Properties predicted by machine learning for materials that may not exist (not simulated directly)

CaHf12Sn3C8N2 (P63/mmc) | ML-r²SCAN | g(E_F): 0.238 per eV per atom